Machine-learning estimates (not calculations)

Formula & Space group & System & Theory & Remark & Result \\
\hline
Co contact to InP(100) & - & - & ML-DFT (r2SCAN) & - & interfacial energy γ 1.12 J m-2 \\
junction between InAs$_{0.3125}$P$_{0.6875}$ and In$_{0.5625}$Ga$_{0.4375}$As$_{0.8125}$Sb$_{0.1875}$, strained to InP (110) & - & - & ML-HSE06+SOC & this method failed a lab check & valence band step from In$_{0.5625}$Ga$_{0.4375}$As$_{0.8125}$Sb$_{0.1875}$ to InAs$_{0.3125}$P$_{0.6875}$ -0.51 eV \\
stack of two LuOCl monolayers & - & - & ML-r²SCAN+rVV10 & this method failed a lab check & ideal work of separation 0.295 J m-2 \\
junction between Al$_{0.625}$Ga$_{0.375}$As$_{0.9375}$Sb$_{0.0625}$ and Si$_{0.9375}$Sn$_{0.0625}$, strained to Si$_{0.25}$Ge$_{0.75}$ (001) & - & - & ML-HSE06+SOC & this method failed a lab check & conduction band step from Al$_{0.625}$Ga$_{0.375}$As$_{0.9375}$Sb$_{0.0625}$ to Si$_{0.9375}$Sn$_{0.0625}$ -0.64 eV \\
Al$_{3}$BC(201) & Pnma & - & ML-r²SCAN+rVV10 & - & surface energy γ 2.04 J m-2 \\
Ba4Cu & I4/m & - & ML-DFT (r2SCAN) & - & plasma frequency 1.96 eV \\
Y2Bi2S7 & P21 & - & ML-DFT (r2SCAN) & - & static dielectric constant 26.8 \\
junction between In$_{0.5625}$Al$_{0.4375}$As and In$_{0.8125}$Al$_{0.1875}$As$_{0.9375}$P$_{0.0625}$, strained to InAs (110) & - & - & ML-HSE06+SOC & this method failed a lab check & valence band step from In$_{0.8125}$Al$_{0.1875}$As$_{0.9375}$P$_{0.0625}$ to In$_{0.5625}$Al$_{0.4375}$As -0.04 eV \\
junction between In$_{0.125}$Al$_{0.125}$Ga$_{0.75}$As and In$_{0.3125}$Al$_{0.6875}$P, strained to ZnSe (001) & - & - & ML-HSE06+SOC & this method failed a lab check & conduction band step from In$_{0.125}$Al$_{0.125}$Ga$_{0.75}$As to In$_{0.3125}$Al$_{0.6875}$P 0.02 eV \\
Al$_{4}$Se$_{7}$Sn & Pc & $\mathrm{In_{Sn}}$ & ML-DD-RSH-CAM & further charges may be stable & (1-/0) level relative to the valence band maximum 1.50 eV \\
Pt3Si on H-terminated diamond(001) & - & - & ML-r²SCAN with HSE06 band edges & this method failed a lab check & Schottky barrier to the conduction band 4.91 eV \\
NbSSn & P4/nmm & - & ML-DFT (r2SCAN) & - & bulk modulus K 89 GPa \\